AlSb/In0.25Al0.75As on AlSb(110)
functional: ML-HSE06 + SOC
estimated Eg(AlSb): 1.51 eV

In0.625Al0.25Ga0.125As/CdS0.5Se0.4375Te0.0625, pseudomorphic on Al0.375Ga0.625As(110)
functional: ML-HSE06 + SOC
estimated Eg(In0.625Al0.25Ga0.125As): 0.97 eV

CdTe/In0.0625Al0.4375Ga0.5Sb, pseudomorphic on GaSb(001)
functional: ML-HSE06 + SOC
estimated Eg(CdTe): 1.14 eV

In0.8125Ga0.1875As/In0.125Al0.6875Ga0.1875As0.5625Sb0.4375 on GaSb(001)
functional: ML-HSE06 + SOC
estimated Eg(In0.8125Ga0.1875As): 0.245 eV

InAs1−xSbx (x = 0.125)/Al0.8125Ga0.1875As0.125Sb0.875, pseudomorphic on GaSb(001)
functional: ML-HSE06 + SOC
estimated Eg(InAs0.875Sb0.125): 0.133 eV

InxAl1−xP (x = 0.5)/AlAs1−xSbx (x = 0.3125), pseudomorphic on GaAs(001)
functional: ML-HSE06 + SOC
estimated Eg(In0.5Al0.5P): 2.21 eV

In0.125Al0.1875Ga0.6875As/GaAs1−xPx (x = 0.0625), pseudomorphic on GaAs(001)
functional: ML-HSE06 + SOC
estimated Eg(In0.125Al0.1875Ga0.6875As): 1.38 eV

AlAs1−xPx (x = 0.0625)/AlxGa1−xP (x = 0.6875), pseudomorphic on AlAs(001)
functional: ML-HSE06 + SOC
estimated Eg(AlAs0.9375P0.0625): 1.99 eV

ZnS0.6875Te0.3125/In0.0625Al0.9375As0.5P0.5 on GaAs(110)
functional: ML-HSE06 + SOC
estimated Eg(ZnS0.6875Te0.3125): 1.95 eV

In0.3125Al0.5625Ga0.125As/GaAs1−xSbx (x = 0.3125), pseudomorphic on Si(001)
functional: ML-HSE06 + SOC
estimated Eg(In0.3125Al0.5625Ga0.125As): 1.25 eV

In0.375Al0.625As/Cd0.3125Mg0.6875Se on Zn0.375Cd0.625Se(001)
functional: ML-HSE06 + SOC
estimated Eg(In0.375Al0.625As): 1.58 eV

AlAs1−xPx (x = 0.125)/AlxGa1−xAs (x = 0.1875), pseudomorphic on GaAs(001)
functional: ML-HSE06 + SOC
estimated Eg(AlAs0.875P0.125): 1.97 eV

CdSe1−xTex (x = 0.8125)/HgxCd1−xTe (x = 0.5625), pseudomorphic on MgTe(001)
functional: ML-HSE06 + SOC
estimated Eg(CdSe0.1875Te0.8125): 1.14 eV

In0.125Ga0.875As0.6875P0.3125/InxAl1−xP (x = 0.75), pseudomorphic on In0.5625Al0.4375P(001)
functional: ML-HSE06 + SOC
estimated Eg(In0.125Ga0.875As0.6875P0.3125): 1.31 eV

In0.5625Ga0.4375As0.125P0.875/AlxGa1−xAs (x = 0.25), pseudomorphic on GaAs(001)
functional: ML-HSE06 + SOC
estimated Eg(In0.5625Ga0.4375As0.125P0.875): 1.68 eV

Al0.3125Ga0.6875N/Mg0.3125Cd0.0625Zn0.625O on GaN(0001)
functional: ML-HSE06 + SOC
estimated Eg(Al0.3125Ga0.6875N): 3.69 eV

InP/AlAs1−xPx (x = 0.1875), pseudomorphic on GaP(110)
functional: ML-HSE06 + SOC
estimated Eg(InP): 0.90 eV

InP/CdS0.625Se0.375 on InP(001)
functional: ML-HSE06 + SOC
estimated Eg(InP): 1.40 eV

AlAs0.75P0.25/Zn0.625Cd0.375Se on ZnSe(001)
functional: ML-HSE06 + SOC
estimated Eg(AlAs0.75P0.25): 1.95 eV

Ge/Si0.5Ge0.4375Sn0.0625 on Si0.75Ge0.25(001)
functional: ML-HSE06 + SOC
estimated Eg(Ge): 0.57 eV

InxAl1−xN (x = 0.3125)/AlxGa1−xN (x = 0.4375), pseudomorphic on Al0.25Ga0.75N(10−10)
functional: ML-HSE06 + SOC
estimated Eg(In0.3125Al0.6875N): 2.99 eV

Al0.875Ga0.125As0.0625P0.9375/Al0.1875Ga0.8125As0.1875P0.8125, pseudomorphic on GaP(110)
functional: ML-HSE06 + SOC
estimated Eg(Al0.875Ga0.125As0.0625P0.9375): 2.13 eV

GaAs1−xPx (x = 0.25)/AlxGa1−xAs (x = 0.125), pseudomorphic on InP(001)
functional: ML-HSE06 + SOC
estimated Eg(GaAs0.75P0.25): 0.77 eV

AlAs0.625P0.375/MgS0.6875Se0.3125 on GaAs(110)
functional: ML-HSE06 + SOC
estimated Eg(AlAs0.625P0.375): 1.98 eV